Estimates for ideal, clean interfaces

ML-predicted r2SCAN+rVV10 predicts that a film of cerium(001) on thortveitite-type yttrium disilicate (110) (remark: this method failed a lab check: a work of adhesion's change between two substrates) has an interfacial work of separation of 1.28 J/m2.
ML-predicted r2SCAN+rVV10 gives Fd-3m LaRh2(111) on P213 CoSi(111) an interfacial work of separation of 3.47 J/m2.
ML-predicted r2SCAN+rVV10 predicts that ScNi2(111) [Fd-3m]/Co2MnSn(111) [Fm-3m] has an interfacial work of separation of 4.31 J/m2.
ML-predicted r2SCAN+rVV10 predicts that Pm-3m Fe4N(110) on Fm-3m MgS(100) (remark: this method failed a lab check: work of separation) has an interfacial work of separation of 1.53 J/m2.
ML-predicted r2SCAN+rVV10 predicts that a film of tungsten(110) on rutile-type ruthenium dioxide (100) (remark: this method has passed no lab check, and failed one on pairs that react) has an interfacial work of separation of 4.39 J/m2.
ML-predicted r2SCAN+rVV10 predicts that molybdenum diselenide (0001) [P63/mmc]/lead sulfide (100) [Fm-3m] has an interfacial work of separation of 0.39 J/m2.
ML-predicted r2SCAN+rVV10 gives Co2MnGe(110) [Fm-3m]/LaCuO2(11-20) [R-3m] (remark: this method failed a lab check: work of separation) an interfacial work of separation of 1.38 J/m2.
ML-predicted r2SCAN+rVV10 predicts that Ibam SiS2(100) on I4122 CdAs2(110) has an interfacial work of separation of 0.26 J/m2.